Estimates for ideal, clean interfaces

a film of Cmcm Zr3AlN (001) on I4/mcm Nb5Ge3 (211) was studied in ML-predicted r2SCAN+rVV10, where its W_sep equals 3.2 J/m2.
Within ML-predicted r2SCAN+rVV10, Rh (001) in contact with SrVO3 (110) (cubic perovskite type) (remark: this method has passed no lab check, and failed one on pairs that react) is found to have a W_sep of 1.76 J/m2.
a film of Pm-3m LaCd (111) on Fm-3m Na2S (111) was studied in ML-predicted r2SCAN+rVV10 (remark: this method failed a lab check: work of separation), where its W_sep equals 0.67 J/m2.
a film of P63/mmc LiO (0001) on Pnma YScO3 (110) was studied in ML-predicted r2SCAN+rVV10, where its W_sep equals 1.41 J/m2.
Cd (0001) in contact with N-terminated TaN (10−12) (tungsten carbide structure) was studied in ML-predicted r2SCAN+rVV10 (remark: this method has passed no lab check, and failed one on pairs that react), where its W_sep equals 1 J/m2.
a film of Pnma SrSnO3 (010) on R-3m NaYS2 (10-14) was studied in ML-predicted r2SCAN+rVV10, where its W_sep equals 2.04 J/m2.
Within ML-predicted r2SCAN+rVV10, Pm-3n Nb3Sn(111) on P-3m1 CaCd2As2(0001) (remark: this method failed a lab check: work of separation) is found to have a W_sep of 2.42 J/m2.
a film of I-42d CuGaSe2 (110) on Fm-3m Rb2PtCl6 (110) was studied in ML-predicted r2SCAN+rVV10, where its W_sep equals 0.2 J/m2.
Within ML-predicted r2SCAN+rVV10, a film of P6/mmm LaGa2 (0001) on Fm-3m Al (100) is found to have a W_sep of 2.15 J/m2.
a film of Im-3 IrAs3 (100) on I4/mmm Ba2ZnN2 (001) was studied in ML-predicted r2SCAN+rVV10, where its W_sep equals 1.27 J/m2.
Pm-3m TiRe(110) on P-3m1 BaMg2P2(0001) was studied in ML-predicted r2SCAN+rVV10 (remark: this method failed a lab check: work of separation), where its W_sep equals 1.99 J/m2.
Ba (110) in contact with Mo-terminated MoB2 (0001) (rhombohedral MoB2 type) was studied in ML-predicted r2SCAN+rVV10 (remark: this method has passed no lab check, and failed one on pairs that react), where its W_sep equals 1.99 J/m2.
P-6m2 WC(10-10) on R-3m RbDyS2(10-14) was studied in ML-predicted r2SCAN+rVV10 (remark: this method failed a lab check: work of separation), where its W_sep equals 1.03 J/m2.
Within ML-predicted r2SCAN+rVV10, a film of P63/mcm Hf5Ge3 (10-10) on Pm-3m MgPd (110) is found to have a W_sep of 3.23 J/m2.
Within ML-predicted r2SCAN+rVV10, Pt (001) in contact with CoSi2 (110) (fluorite type) (remark: this method has passed no lab check, and failed one on pairs that react) is found to have a W_sep of 4.75 J/m2.
Within ML-predicted r2SCAN+rVV10, a film of Fm-3m Co (100) on P4/mmm MnPd (001) is found to have a W_sep of 4.4 J/m2.